Task: estimate the ML-r2SCAN result for F solute in Al at 550 K.
Answer: intergranular segregation free energy -0.76 eV

Q: What does ML-r2SCAN give for the NiSb–InAlAs<sub>2</sub>(001) interface?
A: The specific interfacial energy is 0.90 J/m^2.

Task: estimate the ML-r2SCAN result for the MoIr<sub>3</sub>–4H-SiC(0001) interface.
Answer: specific interfacial energy 0.74 J/m^2

Q: What does ML-r2SCAN+rVV10 give for amorphous Si25Sb9S47Se19 (remark: a learned potential made the glass)?
A: The modulus of elasticity is 13.1 GPa.

Task: estimate the ML-r2SCAN result for a dilute Fe solute in Sn (space group I41/amd).
Answer: heat of solution with respect to the pure elemental solute 1.41 eV

Task: estimate the ML-HSE06 with spin–orbit coupling result for GaSb/Al0.875Ga0.125Sb on InAs(001) (remark: this method failed a lab check).
Answer: valence band offset ΔE<sub>v</sub> (positive if lower in Al<sub>0.875</sub>Ga<sub>0.125</sub>Sb) 0.39 eV

Task: estimate the ML-r2SCAN result for monoclinic Mg<sub>4</sub>Mn<sub>4</sub>ZnGeRu<sub>2</sub> (space group #12).
Answer: plasma energy ħω_p 2.20 eV

Task: estimate the ML-HSE06 result for MgSc2SiAs4 (space group P2221).
Answer: predicted E<sub>g</sub> 0.62 eV

Task: estimate the ML-r2SCAN+U result for monoclinic V<sub>3</sub>Cr<sub>3</sub>Cu<sub>9</sub>AgO<sub>16</sub> (space group #3).
Answer: formation energy from the elements -1.54 eV/atom

Q: What does ML-r2SCAN give for MgCdS2 (space group P212121)?
A: The direction-averaged phonon thermal conductivity of the isotopically pure crystal at 300 K from the Boltzmann transport equation with r2SCAN is 5.9 W/(m·K).

Task: estimate the ML-r2SCAN+rVV10 result for tetragonal CuAlP<sub>2</sub> (space group #122).
Answer: direction-averaged phonon thermal conductivity of the isotopically pure crystal at 300 K from the Boltzmann transport equation with r2SCAN 15.8 W/(m·K)

Task: estimate the ML-r2SCAN+rVV10 with HSE06 band edges result for Au(001)/MgCO<sub>3</sub>(10−14).
Answer: E<sub>c</sub> − E<sub>F</sub> at the interface 3.32 eV

Q: What does ML-r2SCAN give for trigonal TiMnGaC (space group #143)?
A: The plasma energy ħω_p is 2.65 eV.

Q: What does ML-HSE06 give for orthorhombic SrLaYO<sub>4</sub> (space group #62)?
A: The predicted E<sub>g</sub> is 4.92 eV.

Task: estimate the ML-r2SCAN+rVV10 result for amorphous Si27Ga28Ge45 (remark: a learned potential made the glass).
Answer: density ρ 4.90 g/cm³

Q: What does ML-r2SCAN give for monoclinic Sc<sub>2</sub>TeSe<sub>2</sub> (space group #12)?
A: The hole effective mass is 0.36 m₀.